{"formula": "DyCuIn", "sg": "P-62m", "xc": "ML-DFT (r2SCAN)", "remark": "4f levels left out", "estimated energy gap [eV]": 0.00}
{"formula": "tetragonal Be3Pd2Ru", "sg": "P4/mmm", "xc": "ML-DFT (r2SCAN)", "estimated energy gap [eV]": 0.00}
{"formula": "tetragonal CeY6Hf2P4Pt3N6", "sg": "P4/nmm", "xc": "ML-r²SCAN+rVV10", "estimated energy gap [eV]": 0.00}
{"formula": "tetragonal Al2Au3", "sg": "I4/mmm", "xc": "ML-r²SCAN+rVV10", "estimated energy gap [eV]": 0.00}